Estimates for ideal, clean interfaces

Compound; Theory; Remark; Work of separation [J/m²]
film of cubic NiAl(111) on body-centered cubic Li(100); ML-estimated r²SCAN+rVV10; -; 2.5
Ag(001) on top of HfO₂(1̄11) (baddeleyite structure); ML-estimated r²SCAN+rVV10; this method failed a lab check: a work of adhesion's change between two substrates; 0.8
film of TaN(101̄1) [P6̄m2] on orthorhombic PtGe(001); ML-estimated r²SCAN+rVV10; -; 3.6
film of cubic Sr₃SnO(100) on orthorhombic Ca₂Si(011); ML-estimated r²SCAN+rVV10; this method failed a lab check: work of separation; 1.1
film of cubic ThN(110) on hexagonal AlN(112̄0); ML-estimated r²SCAN+rVV10; this method failed a lab check: work of separation; 1.7
film of trigonal TiTe₂(0001) on layered perovskite Ca₃Ti₂O₇(110); ML-estimated r²SCAN+rVV10; this method failed a lab check: work of separation; 0.3
film of W5Si3-type V₅Si₃(101) on CaCu5-type ThIr₅(0001); ML-estimated r²SCAN+rVV10; -; 6
film of MgCu2-type ZrW₂(111) on rhombohedral SmSI(0001); ML-estimated r²SCAN+rVV10; this method failed a lab check: work of separation; 0.9
film of α-Ti₂Se(100) on orthorhombic YGe(111); ML-estimated r²SCAN+rVV10; -; 2.3
film of orthorhombic CuSe₂(101) on hexagonal BaAgP(101̄0); ML-estimated r²SCAN+rVV10; this method failed a lab check: work of separation; 0.9
film of orthorhombic MoO₃(100) on cubic CuI(100); ML-estimated r²SCAN+rVV10; -; 0.3
I-42d CuPN2(100) on R-3m Al4C3(0001); ML-estimated r²SCAN+rVV10; -; 2
film of body-centered cubic Ra(110) on hexagonal MoP(101̄0); ML-estimated r²SCAN+rVV10; -; 2.1
film of tetragonal Zr₃Te(101) on delafossite PtCoO₂(011̄2); ML-estimated r²SCAN+rVV10; -; 3.3
film of rutile-type IrO₂(101) on AlB2-type YbSi₂(112̄0); ML-estimated r²SCAN+rVV10; -; 3.1
film of rock-salt NbN(100) on orthorhombic Mg₂SiO₄(100); ML-estimated r²SCAN+rVV10; this method failed a lab check: work of separation; 1.3
film of orthorhombic Y₃Ge₅(001) on hexagonal Nb₂AlC(0001); ML-estimated r²SCAN+rVV10; -; 3.6
film of CrSi2-type TaGe₂(101̄0) on cubic RuSi(110); ML-estimated r²SCAN+rVV10; this method failed a lab check: work of separation; 3.5
film of trigonal Ag₂F(101̄0) on monoclinic HfSe₃(001); ML-estimated r²SCAN+rVV10; this method failed a lab check: work of separation; 0.7
Fm-3m BaS(100) on Pnma BiCuS2(001); ML-estimated r²SCAN+rVV10; -; 0.6
Pm-3m ScRh3(100) on Fd-3m LaRu2(100); ML-estimated r²SCAN+rVV10; -; 4.3
Pnma CoB(110) on Pm-3m RbMnF3(100); ML-estimated r²SCAN+rVV10; this method failed a lab check: work of separation; 1.3
film of NaCl-type GdSb(100) on cubic MgAu(100); ML-estimated r²SCAN+rVV10; -; 1.6
film of tetragonal CuInS₂(101) on rhombohedral Th₃N₄(0001); ML-estimated r²SCAN+rVV10; -; 1